Q: What does ML-DFT-HSE06 give for F on Se's site in YSe2 in C2/m (remark: further charges may be stable)?
A: The transition level below conduction band (+1/0) is 0.69 eV.

Task: estimate the ML-r2SCAN+rVV10 with HSE06 band edges result for Ni on Zn's site in Zn4TeSe3 in R3m (remark: further charges may be stable).
Answer: transition level below conduction band (+1/0) 1.64 eV

Q: What does ML-DD-RSH-CAM give for $\mathrm{Te_{Bi}}$ in BiIn$_4$S$_8$ in Cm, #8 (remark: further charges may be stable)?
A: The transition level below conduction band (+1/0) is 0.68 eV.

Q: What does ML-DFT-HSE06 give for F on O's site in Sr2In2O5 in C2/m (remark: further charges may be stable)?
A: The transition level below conduction band (+1/0) is 0.01 eV.

Q: What does ML-DD-RSH-CAM give for $\mathrm{Ge_{As}}$ in arsenic(III) selenide in P$\bar{1}$, #2 (remark: further charges may be stable)?
A: The transition level below conduction band (+1/0) is 1.77 eV.

Q: What does ML-DFT-HSE06 give for Pt on Nb's site in Nb2Pt3Se8 in Pbam (remark: further charges may be stable)?
A: The transition level below conduction band (+1/0) is 0.63 eV.

Task: estimate the ML-DD-RSH-CAM result for $\mathrm{Mg_{Zr}}$ in Ba$_2$ZrO$_4$ in I4/mmm, #139 (remark: further charges may be stable).
Answer: transition level below conduction band (+1/0) 4.33 eV

Task: estimate the ML-DFT-HSE06 result for $\mathrm{N_{O}}$ in Y$_2$O$_2$(O$_2$) in C2/m, #12 (remark: further charges may be stable).
Answer: transition level below conduction band (+1/0) 3.71 eV

Q: What does ML-r2SCAN with HSE06 band edges give for $\mathrm{Al_{Y}}$ in SrY$_2$Al$_2$O$_7$ in I4/mmm, #139 (remark: further charges may be stable)?
A: The transition level below conduction band (+1/0) is 4.49 eV.

Q: What does ML-r2SCAN+rVV10 with HSE06 band edges give for N on As's site in Ba3Si2As4 in C2/c (remark: further charges may be stable)?
A: The transition level below conduction band (+1/0) is 1.21 eV.

Task: estimate the ML-r2SCAN with HSE06 band edges result for $\mathrm{Pd_{O}}$ in scandium(III) oxide in Pbcn, #60 (remark: further charges may be stable).
Answer: transition level below conduction band (+1/0) 2.84 eV

Task: estimate the ML-r2SCAN+rVV10 with HSE06 band edges result for $\mathrm{O_{As}}$ in MgIn$_4$As$_4$S in R3m, #160 (remark: further charges may be stable).
Answer: transition level below conduction band (+1/0) 0.00 eV